Surrogate-model predictions for real and hypothetical materials (not first-principles results):

At the ML-r2SCAN level, Nb5Si3 on InAs(110) shows an interfacial energy γ of 1.17 J m-2.
According to ML-r2SCAN+rVV10, bilayer NiGa2S4 (remark: this method failed a lab check) has an interlayer separation energy of 0.271 J m-2.
At the ML-r2SCAN+rVV10 level, amorphous S75Ca25 oxide (remark: a learned potential made the glass) shows an E$_{form}$ of -2.16 eV/atom.
According to ML-r2SCAN+U, the scandium zirconium oxide ScZr$_2$O$_6$ (Cm) (at T = 300 K) has a κ$_{lat}$ without phonon-isotope scattering of 5.0 W m-1 K-1.
According to ML-r2SCAN, YCrO3 (P63cm) has a predicted bandgap energy of 2.04 eV.
According to ML-r2SCAN+rVV10 with HSE06 band edges, Mg-site Cr in spinel Er$_2$MgSe$_4$ (remark: further charges may be stable; 4f levels left out) has a (0/+) thermodynamic transition level above the valence band edge of 0.66 eV.
According to ML-HSE06, a (0001) slab of rubidium thulium sulfide RbTmS$_2$ (R$\bar{3}$m) (from the bulk band edges) (remark: 4f levels left out) has an ionization potential (IP) of 2.04 eV.
At the ML-r2SCAN+rVV10 level, BL TeO$_2$ (remark: this method failed a lab check) shows an interlayer separation energy of 0.448 J m-2.
According to ML-r2SCAN with HSE06 band edges, the H interstitial in iron silicide FeSi$_2$ (Cmce) (remark: further charges may be stable) has a (0/+) thermodynamic transition level above the valence band edge of 1.33 eV.
At the ML-r2SCAN+rVV10 level, the beryllium zinc selenide BeZn$_2$Se$_3$ (Pnn2) (temperature: 300) shows an average lattice thermal conductivity κ$_L$ at room temperature without isotope scattering (Boltzmann transport equation, r2SCAN) of 15.7 W m-1 K-1.
According to ML-HSE06, La2Ti3RhGe4 (P-4m2) has a predicted bandgap energy of 0.00 eV.
At the ML-HSE06+SOC level, the junction between In$_x$Al$_{1-x}$As (x = 0.875) and In$_{0.375}$Al$_{0.25}$Ga$_{0.375}$Sb on a (001) Zn$_{0.5625}$Cd$_{0.4375}$Se substrate (remark: this method failed a lab check) shows a conduction band offset E$_c$(In$_{0.375}$Al$_{0.25}$Ga$_{0.375}$Sb) − E$_c$(In$_{0.875}$Al$_{0.125}$As) of 0.75 eV.
At the ML-r2SCAN+rVV10 with HSE06 band edges level, Se-site As in Ta$_2$P$_2$Se$_6$ (P2$_1$/c) (optimal growth conditions for forming the defect) (remark: further charges may be stable) shows a midgap formation energy of 0.83 eV.
At the ML-r2SCAN level, SrGe$_2$F$_6$ (C2/c) shows a clamped-ion dielectric permittivity ε(∞) of 2.47.
According to ML-r2SCAN+rVV10, C8H24Cl2N2O (C2/c) has a m$_h$* of 14.8 m_0.
According to ML-r2SCAN, a neutral Ru-site vacancy in intermetallic Ru$_2$Zr$_{13}$ (P$\bar{1}$) (Ru-rich) has a formation energy E$_f$ of 2.84 eV.
At the ML-r2SCAN+rVV10 with HSE06 band edges level, S-site N in strontium sulfide SrS (Fm$\bar{3}$m) (remark: further charges may be stable) shows a (-/0) thermodynamic transition level above the valence band edge of 1.84 eV.
According to ML-r2SCAN, the strontium lanthanum copper germanide SrLaCuGe (Amm2) has a ΔE$_f$ of -0.49 eV/atom.
According to ML-r2SCAN+rVV10, TaRu (111)/FeNi$_3$ (110) (remark: this method failed a lab check) has a work of interfacial separation of 5.11 J m-2.
According to ML-r2SCAN, the beryllium cadmium zinc phosphide BeCdZn$_2$P$_4$ (Pc) (temperature: 300) has an average lattice thermal conductivity κ$_L$ at room temperature without isotope scattering (Boltzmann transport equation, r2SCAN) of 3.3 W m-1 K-1.
According to ML-r2SCAN+rVV10 with HSE06 band edges, Se-site F in CuGaTeSe (Cc) (optimal growth conditions for forming the defect) (remark: further charges may be stable) has a midgap formation energy of 1.95 eV.
According to ML-r2SCAN, Al$_3$Cu on an a-HfO$_2$ substrate (remark: a learned potential made the glass; this method failed a lab check) has an effective metal work function of 3.44 eV.
At the ML-r2SCAN level, intermetallic Pd$_4$Y (P4/mmm) shows a predicted bandgap energy of 0.00 eV.
According to ML-HSE06, Sr$_2$MgSi$_2$S$_7$ (P$\bar{4}$2$_1$m) has a clamped-ion dielectric permittivity ε(∞) of 4.24.